Please note that all values here are machine-learned estimates of the indicated method's results, not actual calculations or measurements. Some random noise has been added.

Note that the ML-hybrid DFT (HSE06) pairing energy (isolated defects minus complex) for neutral pair from neutral constituents for a chromium–nickel defect pair (Cr_i–Ni_i) in wurtzite gallium mononitride is about 2.4 eV.
The predicted pair binding energy for neutral pair from neutral constituents (energy cost of separating the pair) for a complex of silver replacing indium and an oxygen interstitial defect in ZB InP, using ML-hybrid DFT (HSE06), is 0.4 eV.
The ML-hybrid DFT (HSE06) data give the association energy (neutral pair from neutral constituents, > 0 is attractive) for a complex of the zirconium interstitial and a chlorine-for-phosphorus substitution in InP as 0.2 eV.
Applied to a Cu–H defect pair (Cu$_\text{C}$–H$_\text{i}$) in cubic diamond (C), ML-hybrid DFT (HSE06) gives the association energy (energy cost of separating the pair) for neutral pair from neutral constituents as 3.7 eV.
Our ML-hybrid DFT (HSE06) estimate of the binding energy Eb (positive = bound) for neutral pair from neutral constituents for a defect pair of P on the O site and Li in an interstitial position in ferroelectric orthorhombic HfO2 is about 2.9 eV.
For Cr on Ti's site next to N on O's site in anatase TiO2 (I41/amd), ML-hybrid DFT (HSE06) gives the binding energy (positive if bound) for neutral defects as about 1.4 eV.
In the case of a Cr–vacancy defect pair (Crᵢ–Va_P) in InP, the binding energy Eb (positive = bound) for neutral pair from neutral constituents from ML-hybrid DFT (HSE06) is 1.82 eV.
In the ML-hybrid DFT (HSE06) description of the Zn(i)–Zn(C) complex in diamond (C), the binding energy (positive if they attract) (between neutral defects) is 6.4 eV.
If you need the association energy for neutral pair from neutral constituents (positive = bound) for a vacancy of Zr next to Ag on Zr's site in monoclinic ZrO2 (P21/c), ML-hybrid DFT (HSE06) gives 0.74 eV.
ML-hybrid DFT (HSE06) | Sn-site Cu complexed with O-site Sb (Cu(Sn)–Sb(O)) in rutile tin dioxide (#136) | binding energy (neutral pair from neutral constituents, positive = bound) | about 4.62 eV
Property: pair binding energy for neutral pair from neutral constituents (> 0 is attractive); system: the Cu_i–Pd_i pair in 2H-tungsten diselenide; ML-hybrid DFT (HSE06) value: 0.5 eV.
